Surrogate-model predictions

estimated r²SCAN+rVV10 run on CuPd (110) in contact with Pd₂Si (0001) (remark: this method has passed no lab check, and failed one on pairs that react) finished: work of separation = 3.08 J/m²
estimated r²SCAN+rVV10 run on orthorhombic CaB₂O₄ (001)/trigonal Te (101̄0) interface finished: work of separation = 0.27 J/m²
estimated r²SCAN+rVV10 run on body-centered cubic Ta (110)/monoclinic LaTaO₄ (001) interface (remark: this method failed a lab check: work of separation) finished: work of separation = 1.5 J/m²
estimated r²SCAN+rVV10 run on tetragonal Ca₂ZnN₂ (001)/orthorhombic PdS₂ (001) interface finished: work of separation = 0.72 J/m²
estimated r²SCAN+rVV10 run on antifluorite Rh₂P (111)/cubic Ir (111) interface finished: work of separation = 3.59 J/m²
estimated r²SCAN+rVV10 run on B2 PrCd (100)/tetragonal TiGa₃ (101) interface finished: work of separation = 2.73 J/m²
estimated r²SCAN+rVV10 run on orthorhombic Pt₃Ge₂ (001)/cubic Nb₃Ge (111) interface finished: work of separation = 3.59 J/m²
estimated r²SCAN+rVV10 run on D019 Ti₃Al (101̄0)/α-Ga (100) interface finished: work of separation = 3.04 J/m²